Surrogate-model predictions

Compound; Space group; Case; Method; Remark; Result
gallium(III) phosphide (GaP); -; pair made of a chlorine dopant on a phosphorus site and a zirconium dopant on a gallium site; estimated HSE06; shallow levels aren't counted; (0/1−) defect level above the top of the valence band 2.09 eV
A-type lanthanum(III) oxide; -; pair made of a germanium dopant on a lanthanum site and the chromium interstitial; surrogate HSE06; shallow levels aren't counted; (5+/4+) defect level above the top of the valence band 1.38 eV
cubic scandium(III) oxide; -; pair made of a phosphorus dopant on a scandium site and the manganese interstitial; estimated HSE06; shallow levels aren't counted; (1+/0) defect level above the top of the valence band 4.12 eV
molybdenite (molybdenum(IV) sulfide); P6₃/mmc; pair made of a silicon dopant on a sulfur site and the potassium interstitial; surrogate HSE06; shallow levels aren't counted; (0/1−) defect level above the top of the valence band 0.84 eV
monoclinic HfO2; P21/c; As on O's site next to Ti on Hf's site; ML-estimated HSE06; shallow levels aren't counted; (1+/1−) defect level above the top of the valence band 2.48 eV
cubic yttrium(III) oxide; -; pair made of a boron dopant on an yttrium site and the hydrogen interstitial; estimated HSE06; shallow levels aren't counted; (2−/3−) defect level above the top of the valence band 5.46 eV
Si2N2O; Cmc21; Li on Si's site next to Sb on Si's site; ML-predicted HSE06; shallow levels aren't counted; (2−/4−) defect level above the top of the valence band 5.67 eV
hafnon (hafnium orthosilicate); -; pair made of a barium dopant on a hafnium site and a magnesium dopant on a hafnium site; surrogate HSE06; shallow levels aren't counted; (1−/2−) defect level above the top of the valence band 1.19 eV
anatase titania; I4₁/amd; pair made of a lanthanum dopant on a titanium site and a silicon dopant on an oxygen site; estimated HSE06; shallow levels aren't counted; (3+/1+) defect level above the top of the valence band 2.99 eV
alpha-quartz silicon dioxide; P3₂21; pair made of an aluminum dopant on a silicon site and a silicon-on-oxygen antisite; estimated HSE06; shallow levels aren't counted; (0/1−) defect level above the top of the valence band 4.43 eV
2H-tungsten disulphide; P6₃/mmc; pair made of a manganese dopant on a tungsten site and the tungsten vacancy; ML-HSE06; shallow levels aren't counted; (0/1−) defect level above the top of the valence band 0.27 eV
germanium (Ge); -; pair made of a substitutional zinc impurity and the oxygen interstitial; ML-estimated HSE06; shallow levels aren't counted; (1−/2−) defect level above the top of the valence band 0.1 eV
fluorite calcium difluoride; -; pair made of a nitrogen dopant on a fluorine site and the cobalt interstitial; ML-predicted HSE06; shallow levels aren't counted; (1−/2−) defect level above the top of the valence band 8.37 eV
zinc-blende GaAs; F-43m; Mn on Ga's site next to a vacancy of Ga; ML-predicted HSE06; shallow levels aren't counted; (2−/3−) defect level above the top of the valence band 0.88 eV
magnesia (MgO); -; pair made of the fluorine interstitial and the potassium interstitial; ML-predicted HSE06; shallow levels aren't counted; (1+/0) defect level above the top of the valence band 0.81 eV
4H-carborundum; -; pair made of a chlorine dopant on a carbon site and the manganese interstitial; ML-HSE06; shallow levels aren't counted; (4+/3+) defect level above the top of the valence band 0.49 eV
diamond cubic Si; Fd-3m; interstitial C next to interstitial Fe; ML-HSE06; shallow levels aren't counted; (0/1−) defect level above the top of the valence band 1.04 eV
h-boron nitride; -; pair made of a cadmium dopant on a boron site and a magnesium dopant on a boron site; estimated HSE06; shallow levels aren't counted; (1+/0) defect level above the top of the valence band 1.05 eV
indium gallium zinc oxide (InGaZnO₄); P2/m; pair made of a barium dopant on a zinc site and a gallium-on-zinc antisite, an ordered alloy; ML-estimated HSE06; shallow levels aren't counted; (2+/1+) defect level above the top of the valence band 0.22 eV
cubic BAs; F-43m; Ge on B's site next to interstitial Cl; surrogate HSE06; shallow levels aren't counted; (2+/1+) defect level above the top of the valence band 0.42 eV
tetragonal rutile stannic oxide; -; pair made of a silicon dopant on a tin site and the chlorine interstitial; ML-HSE06; shallow levels aren't counted; (3+/2+) defect level above the top of the valence band 0.17 eV
monoclinic zirconium oxide; -; pair made of a barium dopant on a zirconium site and the copper interstitial; estimated HSE06; shallow levels aren't counted; (2+/1+) defect level above the top of the valence band 1.14 eV
cubic diamond (carbon); -; pair made of a substitutional nitrogen impurity and the lithium interstitial; ML-HSE06; shallow levels aren't counted; (1+/0) defect level above the top of the valence band 2.31 eV
aluminium nitride (AlN); -; pair made of a manganese dopant on an aluminum site and a silicon dopant on a nitrogen site; ML-HSE06; shallow levels aren't counted; (4+/3+) defect level above the top of the valence band 0.4 eV
theta-Al2O3; C2/m; Sc on Al's site next to interstitial F; ML-HSE06; shallow levels aren't counted; (1+/0) defect level above the top of the valence band 0.53 eV
rutile germanium oxide; P4₂/mnm; pair made of a carbon dopant on an oxygen site and a fluorine dopant on an oxygen site; ML-predicted HSE06; shallow levels aren't counted; (0/1−) defect level above the top of the valence band 2.57 eV
HfZrO4; Pc; S on O's site next to a vacancy of Zr, an ordered alloy; ML-HSE06; shallow levels aren't counted; (0/2−) defect level above the top of the valence band 2.68 eV
zinc(II) oxide (ZnO); -; pair made of a magnesium dopant on a zinc site and a phosphorus dopant on an oxygen site; surrogate HSE06; shallow levels aren't counted; (0/1−) defect level above the top of the valence band 1.59 eV
zinc-blende SiGe; F-43m; Se on Ge's site next to interstitial Cu, an ordered alloy; ML-predicted HSE06; shallow levels aren't counted; (1+/0) defect level above the top of the valence band 1.04 eV
rhombohedral lanthanum aluminum oxide; -; pair made of a fluorine dopant on an oxygen site and a niobium dopant on a lanthanum site; ML-estimated HSE06; shallow levels aren't counted; (1+/0) defect level above the top of the valence band 4.81 eV
indium(III) phosphide (InP); -; pair made of an arsenic dopant on an indium site and a gallium dopant on a phosphorus site; ML-HSE06; shallow levels aren't counted; (1+/0) defect level above the top of the valence band 0.43 eV
bixbyite indium sesquioxide; Ia3̄; pair made of a germanium dopant on an indium site and a tellurium dopant on an oxygen site; ML-estimated HSE06; shallow levels aren't counted; (5+/3+) defect level above the top of the valence band 0.52 eV